README: all listed values are machine-learned estimates of what the stated method would give and should not be cited as calculations or measurements. Some random noise has been added.

The value we adopt for the ML-predicted HSE06 neutral complex binding energy of the Ga-on-Sn substitution immediately neighbouring the S_i defect in SnO2 (P42/mnm) is 2.50 eV.
Property: binding energy (cost of moving the two defects far apart, all species neutral); system: Fe at an interstitial site in the first coordination shell of F at a site normally held by S in zinc-blende ZnS; ML-predicted HSE06 value: 1.5 eV.
The ML-predicted HSE06 value of the defect binding energy (pair and separate parts all uncharged, positive means bound) for the Bi_Zn substitutional defect immediately neighbouring the Ge-on-Zn substitution in wurtzite ZnO is 0.4 eV.
ML-predicted HSE06 | zinc-blende ZnTe containing Pd at an interstitial site and C at a site normally held by Te as nearest neighbours | defect binding energy (pair and separate parts all uncharged, positive means bound) | 1.78 eV
The short answer is that the ML-predicted HSE06 association energy (energy released on pairing, with all species neutral) for the nearest-neighbour configuration of F on the C sublattice and the Mn interstitial in 3C-SiC is about 3.6 eV.
In ML-predicted HSE06, the binding energy (separated minus paired, all defects neutral) associated with the nearest-neighbour pair of the Ti_i defect and C on the O sublattice in α-Al2O3 is 7.6 eV.
